Estimates, from a fitted model

Columns: ML-estimated band gap [eV]; ML-estimated bulk modulus [GPa]; ML-estimated melting point [K]
FeGa2.73In0.27 = 0.34 95 1000
Na₂Sn₂Si₂O₉ = 4.95 104 1700
Dy₂VO₄(AsO₄) = 3.93 137 1900
Al₀.₁Ga₀.₉AgO₂ = 2.62 162 1600
Lu₀.₇₅Nd₀.₂₅VO₄ = 3.61 133 2000
Tl₃SbTe₃ [R3m] = 0.71 18.5 630
Ba₁.₉₄Sr₀.₀₆P₂O₇ = 7.11 58 1600
In₄Fe₀.₂₅Sb₀.₇₅As₃ = 0.41 58 960
Mn₂SeS = 2.92 52 1600
Gd2SiB2S8 = 3.11 64 1400
BaPSe0.06S2.94 = 4.01 30.1 1200
Pb₀.₅Pt₀.₅SbS₂I = 1.45 30.2 890
Mg3HgTe3.6Pd0.4 = 1.37 36.1 1100
CsSnP = 1.03 24.8 970
In₀.₉₅Bi₀.₀₅Se = 1.10 34.4 1100
Sn0.32Ge0.68Se = 0.99 35.5 830
SrY₂BeO₅ = 5.80 141 2100
Nd₁₀Er₉S₂₇ = 2.26 81 1900
Rb₂Pd₀.₉Pt₀.₁C₂ = 2.55 31.7 1100
CsNb₂SbSe₁₀ = 1.24 19.9 1000
K₉Be₆SbSe₂O₁₇ = 4.55 44.6 1300
BaNi3GaS4 = 1.13 63 1400
Sr₀.₀₁Ca₁.₉₉CdTeO₆ = 3.91 135 1900
Ca₂TaAg₃O₆ = 3.26 101 1600
AgAu₃Cl₁₀ = 1.75 17.9 480
Sr₃La₄Te₉ = 1.78 37.8 1600
Ba2TmGaSe5 = 2.16 43.6 1500
B₃₀S₅.₆₄H₁₆O₀.₃₆ = 4.10 20.7 760
Ti(WO₄)₂ [P2₁3] = 3.52 82 1600
La₃As₃O₁₄ = 5.50 125 1600
Cu₀.₇₈In₀.₁₇Ga₀.₈₃Se₂ = 1.49 58 1300
CsDyCdTe₃ = 1.79 19.6 1300